{"compound": "Al₀.₉₃₇₅Ga₀.₀₆₂₅As₀.₉₃₇₅Sb₀.₀₆₂₅–AlAs heterointerface (substrate: GaAs(001))", "method": "ML-HSE06 + spin-orbit coupling", "remark": "this method failed a lab check", "valence band discontinuity ΔEv (positive if higher in the first layer) [eV]": 0.21}
{"compound": "GaAsSb (Sb content 50%)–InAsP (P content 37.5%) heterointerface (substrate: InP(001))", "method": "ML-HSE06 + spin-orbit coupling", "remark": "this method failed a lab check", "valence band discontinuity ΔEv (positive if higher in the first layer) [eV]": 0.42}
{"compound": "Al0.5Ga0.5As/Hg0.0625Mg0.9375S on GaAs(001)", "method": "ML-HSE06 + spin-orbit coupling", "remark": "this method failed a lab check", "valence band discontinuity ΔEv (positive if higher in the first layer) [eV]": 2.10}
{"compound": "GaAsSb (Sb content 37.5%)–InGaP (In content 87.5%) heterointerface (substrate: GaAs(110))", "method": "ML-HSE06 + spin-orbit coupling", "remark": "this method failed a lab check", "valence band discontinuity ΔEv (positive if higher in the first layer) [eV]": 0.82}
{"compound": "InGaP (In content 50%)–GaP heterointerface (substrate: InP(001))", "method": "ML-HSE06 + spin-orbit coupling", "remark": "this method failed a lab check", "valence band discontinuity ΔEv (positive if higher in the first layer) [eV]": -0.22}
{"compound": "InGaP (In content 37.5%)–InAlAs (In content 31.25%) heterointerface (substrate: GaAs(001))", "method": "ML-HSE06 + spin-orbit coupling", "remark": "this method failed a lab check", "valence band discontinuity ΔEv (positive if higher in the first layer) [eV]": -0.21}
{"compound": "SiGe (Ge content 25%)–SiGe (Ge content 84.375%) heterointerface (substrate: Si₀.₂₅Ge₀.₇₅(001))", "method": "ML-HSE06 + spin-orbit coupling", "remark": "this method failed a lab check", "valence band discontinuity ΔEv (positive if higher in the first layer) [eV]": -0.37}
{"compound": "InGaAs (In content 68.75%)–In₀.₁₂₅Al₀.₈₇₅As₀.₄₃₇₅Sb₀.₅₆₂₅ heterointerface (substrate: GaAs(001))", "method": "ML-HSE06 + spin-orbit coupling", "remark": "this method failed a lab check", "valence band discontinuity ΔEv (positive if higher in the first layer) [eV]": -0.17}
{"compound": "CdS0.875Te0.125/Hg0.5Mg0.5Se on ZnTe(110)", "method": "ML-HSE06 + spin-orbit coupling", "remark": "this method failed a lab check", "valence band discontinuity ΔEv (positive if higher in the first layer) [eV]": 0.00}
{"compound": "InSb–Hg₀.₄₃₇₅Cd₀.₅₆₂₅S₀.₃₇₅Te₀.₆₂₅ heterointerface (substrate: CdTe(001))", "method": "ML-HSE06 + spin-orbit coupling", "remark": "this method failed a lab check", "valence band discontinuity ΔEv (positive if higher in the first layer) [eV]": 0.54}
{"compound": "In0.6875Ga0.3125Sb/GaP on InSb(001)", "method": "ML-HSE06 + spin-orbit coupling", "remark": "this method failed a lab check", "valence band discontinuity ΔEv (positive if higher in the first layer) [eV]": 0.06}
{"compound": "In₀.₆₂₅Al₀.₁₈₇₅Ga₀.₁₈₇₅P–HgMgS (Hg content 68.75%) heterointerface (substrate: GaSb(001))", "method": "ML-HSE06 + spin-orbit coupling", "remark": "this method failed a lab check", "valence band discontinuity ΔEv (positive if higher in the first layer) [eV]": 0.51}
{"compound": "In₀.₆₂₅Al₀.₁₈₇₅Ga₀.₁₈₇₅As–In₀.₈₁₂₅Ga₀.₁₈₇₅As₀.₆₂₅P₀.₃₇₅ heterointerface (substrate: InP(110))", "method": "ML-HSE06 + spin-orbit coupling", "remark": "this method failed a lab check", "valence band discontinuity ΔEv (positive if higher in the first layer) [eV]": 0.04}
{"compound": "GaAs0.1875Sb0.8125/In0.1875Al0.375Ga0.4375As0.75Sb0.25 on GaAs(110)", "method": "ML-HSE06 + spin-orbit coupling", "remark": "this method failed a lab check", "valence band discontinuity ΔEv (positive if higher in the first layer) [eV]": 0.70}
{"compound": "In₀.₆₂₅Al₀.₁₈₇₅Ga₀.₁₈₇₅As–In₀.₂₅Al₀.₇₅As₀.₈₇₅Sb₀.₁₂₅ heterointerface (substrate: InP(001))", "method": "ML-HSE06 + spin-orbit coupling", "remark": "this method failed a lab check", "valence band discontinuity ΔEv (positive if higher in the first layer) [eV]": 0.11}
{"compound": "In0.75Ga0.25As/Zn0.5625Cd0.4375Se on InP(001)", "method": "ML-HSE06 + spin-orbit coupling", "remark": "this method failed a lab check", "valence band discontinuity ΔEv (positive if higher in the first layer) [eV]": 0.89}
{"compound": "InGaP (In content 68.75%)–GaAsSb (Sb content 81.25%) heterointerface (substrate: In₀.₆₈₇₅Ga₀.₃₁₂₅As(001))", "method": "ML-HSE06 + spin-orbit coupling", "remark": "this method failed a lab check", "valence band discontinuity ΔEv (positive if higher in the first layer) [eV]": -0.84}
{"compound": "Al0.9375Ga0.0625Sb/InP0.1875Sb0.8125 on GaSb(001)", "method": "ML-HSE06 + spin-orbit coupling", "remark": "this method failed a lab check", "valence band discontinuity ΔEv (positive if higher in the first layer) [eV]": -0.51}
{"compound": "ZnCdSe (Zn content 37.5%)–In₀.₆₂₅Al₀.₃₇₅As₀.₆₂₅P₀.₃₇₅ heterointerface (substrate: InP(001))", "method": "ML-HSE06 + spin-orbit coupling", "remark": "this method failed a lab check", "valence band discontinuity ΔEv (positive if higher in the first layer) [eV]": -0.50}
{"compound": "ZnCdSe (Zn content 25%)–In₀.₃₁₂₅Al₀.₄₃₇₅Ga₀.₂₅As heterointerface (substrate: Zn₀.₂₅Cd₀.₇₅Se(001))", "method": "ML-HSE06 + spin-orbit coupling", "remark": "this method failed a lab check", "valence band discontinuity ΔEv (positive if higher in the first layer) [eV]": -0.73}
{"compound": "AlGaP (Al content 62.5%)–AlAs heterointerface (substrate: InP(110))", "method": "ML-HSE06 + spin-orbit coupling", "remark": "this method failed a lab check", "valence band discontinuity ΔEv (positive if higher in the first layer) [eV]": -0.04}
{"compound": "AlGaN (Al content 18.75%)–In₀.₀₆₂₅Al₀.₅Ga₀.₄₃₇₅N heterointerface (substrate: AlN(0001))", "method": "ML-HSE06 + spin-orbit coupling", "remark": "this method failed a lab check", "valence band discontinuity ΔEv (positive if higher in the first layer) [eV]": 0.12}
{"compound": "ZnSTe (Te content 87.5%)–InAlP (In content 81.25%) heterointerface (substrate: InP(001))", "method": "ML-HSE06 + spin-orbit coupling", "remark": "this method failed a lab check", "valence band discontinuity ΔEv (positive if higher in the first layer) [eV]": 0.48}
{"compound": "CdTe/In0.8125Al0.1875Sb on CdTe(001)", "method": "ML-HSE06 + spin-orbit coupling", "remark": "this method failed a lab check", "valence band discontinuity ΔEv (positive if higher in the first layer) [eV]": -0.62}
{"compound": "InGaAs (In content 50%)–Hg₀.₀₆₂₅Zn₀.₁₂₅Cd₀.₈₁₂₅Se heterointerface (substrate: InP(001))", "method": "ML-HSE06 + spin-orbit coupling", "remark": "this method failed a lab check", "valence band discontinuity ΔEv (positive if higher in the first layer) [eV]": 0.67}
{"compound": "Hg₀.₀₆₂₅Zn₀.₃₇₅Cd₀.₅₆₂₅S₀.₁₈₇₅Se₀.₈₁₂₅–InAsP (P content 56.25%) heterointerface (substrate: In₀.₃₇₅Al₀.₆₂₅As(001))", "method": "ML-HSE06 + spin-orbit coupling", "remark": "this method failed a lab check", "valence band discontinuity ΔEv (positive if higher in the first layer) [eV]": -0.67}
{"compound": "InGaAs (In content 81.25%)–AlP heterointerface (substrate: GaAs(001))", "method": "ML-HSE06 + spin-orbit coupling", "remark": "this method failed a lab check", "valence band discontinuity ΔEv (positive if higher in the first layer) [eV]": 1.16}
{"compound": "GaAsP (P content 6.25%)–InAlP (In content 31.25%) heterointerface (substrate: ZnS(001))", "method": "ML-HSE06 + spin-orbit coupling", "remark": "this method failed a lab check", "valence band discontinuity ΔEv (positive if higher in the first layer) [eV]": 0.92}
{"compound": "InGaAs (In content 37.5%)–CdMgSe (Cd content 50%) heterointerface (substrate: InP(001))", "method": "ML-HSE06 + spin-orbit coupling", "remark": "this method failed a lab check", "valence band discontinuity ΔEv (positive if higher in the first layer) [eV]": 1.26}
{"compound": "Al₀.₁₂₅Ga₀.₈₇₅As₀.₁₂₅P₀.₈₇₅–Al₀.₆₈₇₅Ga₀.₃₁₂₅As₀.₉₃₇₅P₀.₀₆₂₅ heterointerface (substrate: GaAs₀.₄₃₇₅P₀.₅₆₂₅(001))", "method": "ML-HSE06 + spin-orbit coupling", "remark": "this method failed a lab check", "valence band discontinuity ΔEv (positive if higher in the first layer) [eV]": -0.14}
{"compound": "AlAs–CdMgS (Cd content 31.25%) heterointerface (substrate: InP(001))", "method": "ML-HSE06 + spin-orbit coupling", "remark": "this method failed a lab check", "valence band discontinuity ΔEv (positive if higher in the first layer) [eV]": 1.69}
{"compound": "Hg₀.₆₈₇₅Cd₀.₀₆₂₅Mg₀.₂₅S₀.₆₈₇₅Te₀.₃₁₂₅–Zn₀.₅Cd₀.₅S₀.₁₈₇₅Se₀.₃₇₅Te₀.₄₃₇₅ heterointerface (substrate: ZnTe(110))", "method": "ML-HSE06 + spin-orbit coupling", "remark": "this method failed a lab check", "valence band discontinuity ΔEv (positive if higher in the first layer) [eV]": -0.04}